Output of a DFT surrogate (not simulated directly)

Formula, Symmetry, System, Functional, Remark, Result
Sr4Pt3Au, Pmm2, -, ML-DFT-r2SCAN, -, heat of formation -0.9 eV/atom
BeAu contact to GaN(0001), -, -, ML-r2SCAN with HSE06 band edges, this method failed a lab check, ΦBn 0.7 eV
Fe5Pd2, P-43m, -, ML-r2SCAN+rVV10, -, bulk modulus B 179 GPa
RbLaO2(0001) contacted by tetragonal MoO2(101), -, -, ML-r2SCAN+rVV10 with HSE06 band edges, this method failed a lab check, ΦBn 4.2 eV
Cd0.3125Hg0.6875Te/Cd0.5625Zn0.4375Te heterojunction grown on CdTe(001), -, -, ML-HSE06 with spin–orbit coupling, this method failed a lab check, CBM of Zn0.4375Cd0.5625Te relative to Hg0.6875Cd0.3125Te 1.0 eV
Mg2SnGeN4, Pc, -, ML-DFT-r2SCAN, -, estimated bandgap energy 2.3 eV
ordered Ga0.75In0.25, Fm-3m, (100) surface, ML-DFT-r2SCAN, -, r²SCAN adsorption energy of H 0.4 eV
a-GaInTiOx (Ga:In:Ti = 46:29:25), -, -, ML-DFT-r2SCAN, a learned potential made the glass, static k value 16
Ti5Zn2, C2/m, -, ML-DFT-r2SCAN, -, heat of formation -0.1 eV/atom
Ga4ZrO8, C2/m, Ga on Zr's site, ML-DFT-HSE06, further charges may be stable, charge-state transition level (+1/0) referenced to the VBM 0.8 eV
Cr3RhLu, Pm-3m, (110) surface, ML-DFT-PBEsol, -, surface energy 2.2 J/m2
amorphous Hf62Zr38 oxide, -, -, ML-r2SCAN with HSE06's shift, a learned potential made the glass; this method failed a lab check, estimated optical band gap Eg from the Tauc plot 5.2 eV
Ta2FeGe6, Immm, -, ML-DFT-r2SCAN, -, estimated bandgap energy 0.0 eV
LiBiSe2, R-3m, -, ML-DFT-r2SCAN, -, hole eff. mass 0.6 m_e
cubic RuSe2, -, -, ML-DFT-r2SCAN, -, hole eff. mass 2.0 m_e
Bi in Ni at 850 K, -, -, ML-DFT-r2SCAN, -, free energy change per solute atom on segregation from the bulk to grain boundaries -1.1 eV